2L-LuBiS3 by ML-r2SCAN+rVV10 (remark: this method failed a lab check) => work of separation 0.298 J/m²
orthorhombic Pt2SnFe6O12 in F222 by ML-r2SCAN+U => predicted band gap 0.71 eV